{"compound": "Lu₂O₅Zn₂", "space_group": "R3", "method": "ML-HSE06 with spin-orbit coupling where it matters, over all directions", "conduction-band effective mass [m_e]": 0.38}